# Surrogate-model predictions

- P21/c MoO2(010) on R-3m KPrS2(10-14): ML-r2SCAN+rVV10 with HSE06 band edges (remark: this method failed a lab check; 4f levels left out) E_c − E_F at the interface 2.17 eV
- Pnma HfSi(110) on F-43m ScPdSb(110): ML-r2SCAN+rVV10 with HSE06 band edges (remark: this method failed a lab check) E_c − E_F at the interface 0.44 eV
- P63/mmc Ti3Al(0001) on F-43m BN(110): ML-r2SCAN+rVV10 with HSE06 band edges (remark: this method failed a lab check) E_c − E_F at the interface 3.05 eV
- orthorhombic Ba2ZnAs2(010) covered by cubic gold(111): ML-r2SCAN+rVV10 with HSE06 band edges (remark: this method failed a lab check) E_c − E_F at the interface 0.60 eV
- rhombohedral bismuth selenide (0001) covered by tetragonal Gd2BiO2(001): ML-r2SCAN+rVV10 with HSE06 band edges (remark: this method failed a lab check; 4f levels left out) E_c − E_F at the interface -0.80 eV
- magnesium selenide (100) [F-43m] covered by orthorhombic copper germanium telluride (010): ML-r2SCAN+rVV10 with HSE06 band edges (remark: this method failed a lab check) E_c − E_F at the interface 1.76 eV
- trigonal silica(10-10) covered by cubic TmTl(110): ML-r2SCAN+rVV10 with HSE06 band edges (remark: this method failed a lab check; 4f levels left out) E_c − E_F at the interface 2.95 eV
- Pm-3n V3Si(100) on R-3m B6As(01-12): ML-r2SCAN+rVV10 with HSE06 band edges (remark: this method failed a lab check) E_c − E_F at the interface 1.20 eV